Estimated by a model fitted to DFT

Calculations on Sr incorporated on the Hf sublattice paired with Al incorporated on the Hf sublattice (SrHf–AlHf) in monoclinic hafnium oxide with ML-HSE06 (remark: shallow levels aren't counted) yield a charge-state transition level (0/-) referenced to the VBM of 0.8 eV.
With estimated HSE06, we obtain for Ge on Si's site next to Pt on Si's site in 3C-SiC (F-43m) (remark: shallow levels aren't counted) a charge-state transition level (0/-) referenced to the VBM of 1.17 eV.